Machine-learning estimates, not calculations

[surrogate r2SCAN] fcc Cu, As on Cu moving with a neighbouring V_Cu: migration barrier = 0.83 eV
[ML-predicted HSE06] wurtzite ZnO, substitutional Cd on the Zn sublattice next to substitutional I on the O sublattice (remark: shallow levels aren't counted): ε(+3/+2) measured down from the conduction band edge = 2.45 eV
[estimated HSE06] monoclinic HfO2 (P21/c), one Fe atom in an interstitial position directly beside interstitial O: binding energy of the +1 complex = 1.38 eV
[surrogate HSE06] 3C-SiC (F-43m), Cu_i-Si_i pair: binding energy (positive if they attract) (Cu_i(+1) + Si_i(+2) → Cu_i–Si_i(+3)) = -0.62 eV
[ML-estimated r2SCAN] Y3Al5O12, mobile interstitial S [-2], garnet: migration barrier = 1.2 eV
[estimated HSE06] m-ZrO2, complex of B substituting for Zr and Hf in place of one Zr atom: Fermi-level-dependent binding energy at mid-gap = 0.05 eV
[ML-predicted HSE06] InGaZnO4 (P2/m), nearest-neighbor pair of a Sn atom occupying a Ga site and Sb replacing a Zn atom, an ordered alloy: binding energy (attraction positive) for Sb_Zn(+1) + Sn_Ga(+1) → Sb_Zn–Sn_Ga(+2) = -0.3 eV
[ML-r2SCAN] litharge-type SnO, interstitial C [0]: migration barrier = 1.23 eV
[surrogate HSE06] HfZrO4 (Pc), nearest-neighbour configuration of Li substituting for Hf and W at a site normally held by Hf, an ordered alloy: complex binding energy for total charge -3 = 0.13 eV
[ML-HSE06] bulk 2H-MoS2, Mo monovacancy directly beside one Li atom in an interstitial position: energy gain upon v_Mo(-1) + Li_i(+1) → v_Mo–Li_i(0) = 0.81 eV
[surrogate HSE06] α-quartz SiO2, Ba occupying one Si site in the first coordination shell of Ge occupying one Si site (remark: shallow levels aren't counted): transition level for +2/+1 relative to the VBM = 0.46 eV
[ML-estimated HSE06] wurtzite AlN (P63mc), single Mn atom replacing Al paired with the H_i defect at nearest-neighbour distance (remark: shallow levels aren't counted): +1/0 charge-state transition energy above the VBM = 1.53 eV
[surrogate HSE06] cubic CdTe, N_Te-V_Cd pair: association energy for N_Te(-1) + v_Cd(-2) → N_Te–v_Cd(-3) = -0.7 eV
[ML-HSE06] β-Si3N4, nearest-neighbour pair of interstitial Li and one Br atom in place of a host N atom (remark: shallow levels aren't counted): ε(+3/+1) above the valence band maximum = 2.45 eV
[ML-estimated HSE06] sinoite (Si2N2O), 1NN complex of Sn on the Si sublattice with substitutional K on the Si site: binding energy of the +1 complex = 0.62 eV
[ML-estimated HSE06] cubic diamond (C), one Mn atom in an interstitial position adjacent to an interstitial Be atom (remark: shallow levels aren't counted): (+2/+1) level measured from the valence band maximum = 1.86 eV
[ML-HSE06] 2H-WSe2 (P63/mmc), Ca on W's site next to interstitial Li (remark: shallow levels aren't counted): -1/-2 thermodynamic level (from VBM) = 0.79 eV
[ML-estimated HSE06] antiferrodistortive SrTiO3, Ti_O-Cl_i complex: fixed-charge binding energy (q = -1) = 0.68 eV
[ML-predicted HSE06] zinc-blende AlAs (F-43m), Ga_Al-Mo_Al complex (remark: shallow levels aren't counted): thermodynamic charge transition level (0/-1) from the valence band = 1.83 eV
[ML-estimated HSE06] hexagonal La2O3 (P-3m1), vacancy of O next to interstitial C (remark: shallow levels aren't counted): thermodynamic 0/-1 level above the valence band = 4.53 eV
[ML-predicted HSE06] zinc-blende ZnSe (F-43m), Zn at a Se site beside a Cd atom occupying a Zn site: binding energy (positive if they attract) (between neutral defects) = 0.47 eV
[estimated HSE06] bulk hexagonal BN, Ga on N's site next to N on B's site (remark: shallow levels aren't counted): -1/-2 transition level relative to the CBM (downward) = 0.88 eV
[ML-predicted HSE06] zinc-blende GaAs, complex of a K_Ga substitution and S substituting for As (remark: shallow levels aren't counted): 0/-1 charge-state transition energy above the VBM = 0.29 eV
[estimated r2SCAN] Al2O3 (C2/m), Zr_i, q = 0, θ-phase: energy barrier for diffusion (excluding formation) = 0.84 eV